# Surrogate-model predictions for materials that may not exist (not simulated directly)

At the ML-r2SCAN level, K3NaLi2Ga6H24 (R-3m) shows an energy separation between the two lowest conduction bands of 0.18 eV.
At the ML-r2SCAN level, Mg3Ta2O8 (R-3m) shows an energy separation between the two lowest conduction bands of 0.34 eV.
At the ML-r2SCAN level, ordered Hf0.5Ti0.5O2 (P-4m2) shows an energy separation between the two lowest conduction bands of 0.04 eV.
At the ML-r²SCAN+rVV10 level, Sr2MgSnS5 (Cmc2_1) shows an energy separation between the two lowest conduction bands of 0.74 eV.
According to ML-r2SCAN, Be2CaTeO6 (C2/m) has an energy separation between the two lowest conduction bands of 2.41 eV.
At the ML-r2SCAN level, Tb4Al4S11 (P1) shows an energy separation between the two lowest conduction bands of 0.18 eV.
At the ML-r2SCAN level, Ba2Ga(BO3)2I (P2_1/m) shows an energy separation between the two lowest conduction bands of 0.36 eV.
According to ML-r²SCAN+rVV10, Ra2SeS (R3m) has an energy separation between the two lowest conduction bands of 1.94 eV.
According to ML-r²SCAN+rVV10, CsKLa2Sn2Se3S3 (P21/m) has an energy separation between the two lowest conduction bands of 0.27 eV.
According to ML-r²SCAN+rVV10, LiNa3K4Br8 (R-3m) has an energy separation between the two lowest conduction bands of 1.24 eV.
At the ML-r2SCAN level, Cu4Hf3O8 (R-3m) shows an energy separation between the two lowest conduction bands of 0.31 eV.
At the ML-r²SCAN+rVV10 level, C10H8Cu3Cl3N2Mg (P-1) shows an energy separation between the two lowest conduction bands of 0.06 eV.
At the ML-r²SCAN+rVV10 level, Pt8Cs6F3N5O2 (P-1) shows an energy separation between the two lowest conduction bands of 0.13 eV.
According to ML-r2SCAN, Rb2Zn2O3 (C2/m) has an energy separation between the two lowest conduction bands of 3.08 eV.
At the ML-r²SCAN+rVV10 level, Pr3RhTe4 (I-42d) shows an energy separation between the two lowest conduction bands of 0.11 eV.
At the ML-r2SCAN level, Cs2NaAsO4 (Cm) shows an energy separation between the two lowest conduction bands of 1.60 eV.